Estimates, from a fitted model

For each compound: ML-estimated highest optical mode frequency [meV]; ML-estimated Debye temperature [K]; ML-estimated modulus of compression [gigapascals]; ML-estimated point of fusion [K]
InO2 (P4_2/mnm, #136) is 94.5 441 183 1871
NiHfN2 (P6_3/mmc, #194) is 83.4 464 202 2174
Li6YbIn3O9 is 84.9 485 109 1664
Bi2Sn2Ga4O13 is 99.3 388 127 1516
Cs2LiRhF6 is 70.7 253 36.2 979
Ba3BiAs3O12 is 109 298 64 1426
Eu2SbN is 51.1 200 49.5 1526
CoSb4H2O6 is 195 267 40.5 901